Machine-learning estimates, not calculations

Within estimated r²SCAN+rVV10, V2C(110) with a Ru(0001) overlayer (remark: this method has passed no lab check, and failed one on pairs that react) is found to have a work of interfacial separation per unit area of 5.24 J/m2.
cubic RhSi(100)/monoclinic ZnWO4(010) was studied in estimated r²SCAN+rVV10 (remark: this method failed a lab check: work of separation), where its interface separation energy equals 0.99 J/m2.
cubic FeS2(100)/orthorhombic Y3TaO7(010) was studied in estimated r²SCAN+rVV10, where its interface separation energy equals 1.05 J/m2.
Pm-3m ThTe(111) on Fm-3m SrF2(111) was studied in estimated r²SCAN+rVV10 (remark: this method failed a lab check: work of separation), where its interface separation energy equals 0.67 J/m2.
Within estimated r²SCAN+rVV10, cubic LaPt2(110)/cubic LaZn(100) is found to have an interface separation energy of 2.89 J/m2.
Within estimated r²SCAN+rVV10, hexagonal NiSb(0001)/monoclinic YTaO4(010) (remark: this method failed a lab check: work of separation) is found to have an interface separation energy of 1.56 J/m2.
orthorhombic PdF4(100)/cubic Si(100) was studied in estimated r²SCAN+rVV10, where its interface separation energy equals 4.76 J/m2.
I4/mmm Hf3Te2(001) on P41212 SiO2(001) was studied in estimated r²SCAN+rVV10 (remark: this method failed a lab check: work of separation), where its interface separation energy equals 0.54 J/m2.